ML estimates:

Within ML-r2SCAN, Al$_2$Be$_6$TiB$_4$ (R3m) is found to have an average linear thermal expansion coefficient at 300 K of 9 10⁻⁶/K.

Within ML-r²SCAN+U, CaNiMnO$_9$P$_2$ (Pnma) is found to have an average electron effective mass of 2.1 m₀.

In0.9375Ga0.0625As0.375P0.625/ZnSe0.625Te0.375 on In0.625Al0.375As(001) was studied in ML-HSE06 + spin-orbit coupling (remark: this method failed a lab check), where its conduction band discontinuity ΔE$_c$ (positive if higher in the second layer) equals 0.7 eV.

non-crystalline Si$_{31}$O$_{41}$H$_{28}$ (at.%, 2.502 g/cc) was studied in ML-r²SCAN+rVV10 (remark: a learned potential made the glass), where its energy of formation equals -1.6 eV per atom.

Within ML-r²SCAN+rVV10 with HSE06 band edges, an Au(111) coating on SnO$_2$(101) (rutile structure) is found to have an electron Schottky barrier of 0.1 eV.

Li on Zn's site in Mg2ZnSeS2 (Cmc21) (in the growth that favours it most) was studied in ML-r²SCAN with HSE06 band edges (remark: further charges may be stable), where its formation energy (E$_F$ = E$_g$/2) equals 0.1 eV.

A (1 0 3) slab of VLi$_2$F$_4$ (Imma) (from the bulk band edges) was studied in ML-r²SCAN+U, where its ionisation energy equals 3.7 eV.

MgGd$_2$O$_4$ (P6$_3$/mmc) (calculated at 300 K) was studied in ML-r2SCAN, where its isotopically pure lattice thermal conductivity equals 6 W m-1 K-1.

A (10$\bar{1}$1)-oriented surface of KNa$_{2}$CoAg$_{3}$Se$_{4}$ (R$\bar{3}$m, #166) (from the bulk band edges) was studied in ML-HSE06, where its ionisation energy equals 4.6 eV.

Within ML-r²SCAN+rVV10 with HSE06 band edges, F-43m GaP(110) on F-43m GaAs(100) is found to have a valence band discontinuity ΔE$_v$ (positive if higher in the film) of -0.5 eV.

the interface between Pt$_2$Sn$_3$ and ZnS(110) was studied in ML-r2SCAN, where its specific interface energy γ$_i$ equals 1.0 J m⁻².

Within ML-HSE06, non-crystalline Ge$_{25}$As$_{22}$Se$_{53}$ (at.%) (remark: a learned potential made the glass) is found to have a predicted E$_g$ excluding tail states of 2.0 eV.

Ni$_2$ZrCaSb$_2$ (I-42d) was studied in ML-r2SCAN, where its average electron effective mass equals 0.9 m₀.

Hf$_2$CrO$_6$ (P-1) was studied in ML-r²SCAN+U, where its predicted E$_g$ equals 0.4 eV.

Nb in Ni at 650 K was studied in ML-r2SCAN, where its free energy of grain boundary segregation equals -0.6 eV.

Within ML-r²SCAN+rVV10 with HSE06 band edges, the GaAs(100)/ThS$_2$(011) heterointerface is found to have a valence band discontinuity ΔE$_v$ (positive if higher in the film) of 1.3 eV.